Values estimated by a neural network

1. Cs2RbAsCl6 (#225): ML-HSEsol (remark: without LO-TO splitting) highest optical phonon frequency at Γ 284 cm-1
2. Na3NpAgO4 (I213): ML-hybrid DFT (HSE06) estimated electronic band gap 2.6 eV
3. NiZnAl4 (#125): ML-DFT (PBEsol) shear modulus μ 48 GPa
4. 2L-ZrLaTe6: ML-r²SCAN+rVV10 (remark: this method failed a lab check) reversible work of separation per unit interface area 0.37 J m⁻²
5. amorphous AlBiGaTaOx (Al:Bi:Ga:Ta = 64:21:12:3): ML-r²SCAN+rVV10 (remark: a learned potential made the glass) formation energy -2.7 eV/atom
6. NaCl-type GdSb(100)/cubic CsPbCl3(100) interface: ML-r²SCAN+rVV10 (remark: this method failed a lab check) work of separation (WoS) 0.7 J m⁻²
7. amorphous La37B20Y34Fe9: ML-DFT (r2SCAN) (remark: a learned potential made the glass) formation energy 0.0 eV/atom
8. CdInAsS (#160), gold-for-indium substitution, growth conditions giving the lowest defect formation energy: ML-r²SCAN+rVV10 with HSE06 band edges (remark: further charges may be stable) defect formation enthalpy with the Fermi energy at midgap 2.1 eV